Estimated by a model fitted to DFT

{"formula": "Pm-3m TmAu(111) on Fm-3m Ir(111)", "xc": "estimated r2SCAN+rVV10", "work per unit area to separate the interface into two free surfaces [J m-2]": 3.85}
{"formula": "film of Ta₃B₂ (111) on cadmium silicon arsenide (110)", "xc": "estimated r2SCAN+rVV10", "remark": "this method failed a lab check: work of separation", "work per unit area to separate the interface into two free surfaces [J m-2]": 2.77}
{"formula": "film of lanthanum copper oxyselenide (102) on InGaAs₂ (100) [zincblende (110)]", "xc": "estimated r2SCAN+rVV10", "work per unit area to separate the interface into two free surfaces [J m-2]": 0.76}
{"formula": "film of beryllium oxide (112̄0) on hexagonal cadmium sulfide (101̄0)", "xc": "estimated r2SCAN+rVV10", "work per unit area to separate the interface into two free surfaces [J m-2]": 0.31}
{"formula": "film of MnPd (001) on SrTiN₂ (001)", "xc": "estimated r2SCAN+rVV10", "remark": "this method failed a lab check: work of separation", "work per unit area to separate the interface into two free surfaces [J m-2]": 1.68}
{"formula": "film of tungsten carbide (101̄0) on tantalum phosphide (101)", "xc": "estimated r2SCAN+rVV10", "work per unit area to separate the interface into two free surfaces [J m-2]": 3.54}
{"formula": "film of SrGa₄ (112) on yttrium dihydride (110)", "xc": "estimated r2SCAN+rVV10", "work per unit area to separate the interface into two free surfaces [J m-2]": 1.34}
{"formula": "film of LuRh₂ (100) on tantalum hemicarbide (0001)", "xc": "estimated r2SCAN+rVV10", "work per unit area to separate the interface into two free surfaces [J m-2]": 4.72}
{"formula": "iridium (001)/tantalum monoboride (101)", "xc": "estimated r2SCAN+rVV10", "remark": "this method has passed no lab check, and failed one on pairs that react", "reversible work per unit area to separate the interface into two free surfaces [J m-2]": 5.18}
{"formula": "R-3c Al2O3(0001) on Pn-3m SiC2N4(111)", "xc": "estimated r2SCAN+rVV10", "work per unit area to separate the interface into two free surfaces [J m-2]": 1.56}
{"formula": "P63/mmc V2GaC(10-10) on I41/amd Sn(101)", "xc": "estimated r2SCAN+rVV10", "work per unit area to separate the interface into two free surfaces [J m-2]": 1.56}
{"formula": "film of cobalt aluminide (110) on magnesium bromide (0001)", "xc": "estimated r2SCAN+rVV10", "remark": "this method failed a lab check: work of separation", "work per unit area to separate the interface into two free surfaces [J m-2]": 0.16}
{"formula": "film of hafnium dihydride (101) on bismuth diselenide (100)", "xc": "estimated r2SCAN+rVV10", "remark": "this method failed a lab check: work of separation", "work per unit area to separate the interface into two free surfaces [J m-2]": 1.8}
{"formula": "Fm-3m Co2MnAl(110) on P63/mmc Zn(0001)", "xc": "estimated r2SCAN+rVV10", "work per unit area to separate the interface into two free surfaces [J m-2]": 2.57}
{"formula": "film of Ta₂GaC (0001) on barium calcium tungstate (101)", "xc": "estimated r2SCAN+rVV10", "remark": "this method failed a lab check: work of separation", "work per unit area to separate the interface into two free surfaces [J m-2]": 0.97}
{"formula": "film of LaPt₂ (100) on calcium cyanamide (011̄2)", "xc": "estimated r2SCAN+rVV10", "remark": "this method failed a lab check: work of separation", "work per unit area to separate the interface into two free surfaces [J m-2]": 1.14}
{"formula": "film of niobium diselenide (0001) on Li₂PdO₂ (011)", "xc": "estimated r2SCAN+rVV10", "remark": "this method failed a lab check: work of separation", "work per unit area to separate the interface into two free surfaces [J m-2]": 0.52}
{"formula": "film of Zr₅Te₆ (112̄0) on V₃Sb (110)", "xc": "estimated r2SCAN+rVV10", "work per unit area to separate the interface into two free surfaces [J m-2]": 3.27}
{"formula": "P63/mmc TiSe(10-10) on I-42d MgGeAs2(110)", "xc": "estimated r2SCAN+rVV10", "remark": "this method failed a lab check: work of separation", "work per unit area to separate the interface into two free surfaces [J m-2]": 0.94}
{"formula": "film of Cu₃Au (110) on tantalum diboride (101̄2)", "xc": "estimated r2SCAN+rVV10", "work per unit area to separate the interface into two free surfaces [J m-2]": 3.67}
{"formula": "P3112 V6C5(0001) on Pm-3m BaMoO3(111)", "xc": "estimated r2SCAN+rVV10", "work per unit area to separate the interface into two free surfaces [J m-2]": 3.63}
{"formula": "film of cubic boron nitride (111)B on indium fluoride (0001)", "xc": "estimated r2SCAN+rVV10", "work per unit area to separate the interface into two free surfaces [J m-2]": 2.36}
{"formula": "film of beryllium (0001) on Cu₃Au (100)", "xc": "estimated r2SCAN+rVV10", "work per unit area to separate the interface into two free surfaces [J m-2]": 3.54}
{"formula": "film of zinc (0001) on iridium oxide (110)", "xc": "estimated r2SCAN+rVV10", "work per unit area to separate the interface into two free surfaces [J m-2]": 2.11}
{"formula": "film of NbIr (110) on silicon carbide (110) [F4̄3m]", "xc": "estimated r2SCAN+rVV10", "remark": "this method failed a lab check: work of separation", "work per unit area to separate the interface into two free surfaces [J m-2]": 4.25}
{"formula": "film of barium germanate (001) on rhombohedral germanium telluride (112̄0)", "xc": "estimated r2SCAN+rVV10", "work per unit area to separate the interface into two free surfaces [J m-2]": 0.45}
{"formula": "film of indium(I) bromide (010) on zinc indium telluride (100)", "xc": "estimated r2SCAN+rVV10", "work per unit area to separate the interface into two free surfaces [J m-2]": 0.29}
{"formula": "film of Ti₃InN (100) on chromium aluminum carbide (0001)", "xc": "estimated r2SCAN+rVV10", "work per unit area to separate the interface into two free surfaces [J m-2]": 4.45}
{"formula": "film of tantalum nitride (101̄1) [P6̄2m] on potassium magnesium hydride (110)", "xc": "estimated r2SCAN+rVV10", "remark": "this method failed a lab check: work of separation", "work per unit area to separate the interface into two free surfaces [J m-2]": 1.73}
{"formula": "film of scandium digermanide (010) on niobium-germanium (100)", "xc": "estimated r2SCAN+rVV10", "work per unit area to separate the interface into two free surfaces [J m-2]": 3.48}
{"formula": "film of CoPt (101) on tungsten disulfide (0001)", "xc": "estimated r2SCAN+rVV10", "remark": "this method failed a lab check: work of separation", "work per unit area to separate the interface into two free surfaces [J m-2]": 0.99}
{"formula": "film of Ti₆O (101̄0) on SrCaSn (100)", "xc": "estimated r2SCAN+rVV10", "remark": "this method failed a lab check: work of separation", "work per unit area to separate the interface into two free surfaces [J m-2]": 1.8}